# A fitted model's guesses

We ran ML-DFT-r2SCAN on Ge and Nb on each other's sites in Nb5Zn2Ge in I4/mcm (charge: 0) and found that its energy required to interchange two atoms on nearby lattice sites is 2.01 eV. We ran ML-DFT-r2SCAN on amorphous Si78Pd22 oxynitride with 20% N (remark: a learned potential made the glass) and found that its predicted gap with tail states is 2.27 eV. When Ba1 Ni1 O5 Pr2 in P-1, no. 2 is calculated with ML-r2SCAN+U (remark: without LO-TO splitting), the top zone-centre optical mode is 651 cm-1. We ran ML-DFT-r2SCAN on Ag2InAlSe4 in I-4 and found that its r2SCAN-calculated ε_inf is 6.99. When the (001) surface of Fe2AlO4 in P4122 is calculated with ML-r2SCAN+rVV10, the γ_surf is 1.63 J/m2. When an YIr/silicon(110) Schottky junction, with Ge segregated at the interface is calculated with ML-DFT-r2SCAN, the areal energy density of the interface is -0.11 J/m2. When Cu2 Mg2 O3 S1 in P-1, no. 2 is calculated with ML-DFT-r2SCAN (remark: without LO-TO splitting), the top zone-centre optical mode is 590 cm-1. When an aluminium phosphide(11-20) slab in P63mc, no. 186 (from the bulk band edges) is calculated with ML-DFT-HSE06, the ionization energy is 6.12 eV. When Li29 Mg6 Ni4 in R3m, no. 160 is calculated with ML-DFT-r2SCAN, the predicted band gap is 0.00 eV. We ran ML-DFT-r2SCAN on In2 Pt3 Sn1 Y3 in Imm2, no. 44 and found that its predicted band gap is 0.00 eV. We ran ML-DFT-r2SCAN on a Bi1 Ga1 Zr5(001) slab in Pm, no. 6 and found that its hydrogen adsorption energy calculated with the r²SCAN functional is -1.30 eV. When Co1 F8 Li5 in P6/mmm, no. 191 is calculated with ML-r2SCAN+U, the electron effective mass is 17.3 m_e. We ran ML-DFT-r2SCAN on Cu16 Ni47 Pt1 in I4/mmm, no. 139 and found that its shear modulus G is 88 GPa. When cubic zinc telluride (110) on top of rhombohedral lanthanum aluminate (01-12) is calculated with ML-r2SCAN+rVV10 with HSE06 band edges, the valence-band edge of ZnTe above that of LaAlO3 is 2.05 eV. We ran ML-HSE06, on the structure from r2SCANh on Ga2 Mo1 O6 in P42/mnm, no. 136 and found that its optical dielectric constant ε_∞ calculated with HSE06 is 5.40. We ran ML-DFT-r2SCAN on a Ba1 Ge3 Zn4(101) slab in P4/mmm, no. 123 and found that its electron work function is 2.63 eV. When Si10B14N39H37 glass (1.950 g/cm3) is calculated with ML-DFT-r2SCAN (remark: a learned potential made the glass), the total dielectric constant (electronic + ionic) is 4.96. We ran ML-DFT-r2SCAN on Cr in the Ag matrix (T = 750 K) and found that its free energy of solute segregation to grain boundaries is -0.03 eV. When F7 Li4 Tl1 in F-43m, no. 216 is calculated with ML-DFT-r2SCAN, the bulk modulus is 49.4 GPa. We ran ML-r2SCAN+rVV10 with HSE06 band edges on orthorhombic antimony selenide (100) contacted by cubic titanium carbide (100) (remark: this method failed a lab check) and found that its electron Schottky barrier is 0.42 eV. When single-layer molybdenum disulfide supported on nickel(100) is calculated with ML-r2SCAN+rVV10, the unrelaxed work of adhesion is 1.78 J/m2. When the interface of β-In0.5Ga1.5O3 with β-Al1.5In0.5O3, (010) orientation, at the in-plane lattice constant of β-Al0.25Ga1.75O3 is calculated with an ML model of a dielectric-dependent hybrid + spin-orbit coupling (remark: this method failed a lab check), the conduction-band edge of β-Al1.5In0.5O3 above that of β-In0.5Ga1.5O3 is 1.34 eV. We ran an ML model of a learned potential on amorphous Si46Al32Ti14Sc8 oxide and found that its mass density ρ_m is 2.61 g cm⁻³. We ran ML-vdW-DF-cx on a Lu1 Pu1 S2 Se2(0001) slab in P-3m1, no. 164 and found that its electron work function is 6.42 eV. When beryllium vacancy (Va_{Be}) diffusion in Be2 W1 in P63/mmc, no. 194 (path: the easiest) is calculated with ML-r2SCAN on a learned potential's paths, the migration barrier is 1.35 eV. When Al4 O11 Sc4 in P1, no. 1 is calculated with ML-DFT-r2SCAN, the static relative permittivity is 19.4. When P21/c BaO2H2(10-1) on P63/mmc InSe(0001) is calculated with ML-r2SCAN+rVV10 with HSE06 band edges, the valence-band edge of BaO2H2 above that of InSe is -0.64 eV. We ran ML-r2SCAN with HSE06 band edges on a tantalum disilicide/germanium(100) Schottky junction (remark: this method failed a lab check) and found that its electron Schottky barrier is 0.57 eV. We ran ML-HSE06 + spin-orbit coupling on Al0.8125Ga0.1875As/In0.125Al0.125Ga0.75As0.875Sb0.125 on AlAs(001) (remark: this method failed a lab check) and found that its valence-band edge of Al0.8125Ga0.1875As above that of In0.125Al0.125Ga0.75As0.875Sb0.125 is -0.67 eV. We ran ML-DFT-r2SCAN on Fe3Tc on amorphous SiO2 (remark: a learned potential made the glass) and found that its unrelaxed W_sep is 1.41 J/m2. When Na2 O16 Sc2 Te6 in P-1, no. 2 is calculated with ML-DFT-HSE06, the high-frequency dielectric constant ε_∞ is 3.77. We ran ML-r2SCAN+rVV10 on Rh2 Se1 Si1 Te2 in P1, no. 1 and found that its hole eff. mass is 0.40 m_e.